# Values estimated by a neural network for materials that may not exist (not first-principles results)

ML-r2SCAN run on Na2OsO5 [Cc] finished: formation energy = -1.40 eV per atom
ML-r2SCAN+rVV10 with HSE06 band edges run on AgZn2InSe4 [I-42m], Zn on Ag's site, in the growth that favours it most (remark: further charges may be stable) finished: formation energy with Fermi level in mid gap = 0.06 eV
ML-HSE06 run on Ba2AgF6 [P21212] finished: predicted band gap = 2.66 eV
ML-HSE06 run on CsHgRhF6 [P312], (10-11) surface, from the bulk band edges finished: ionization energy = 7.28 eV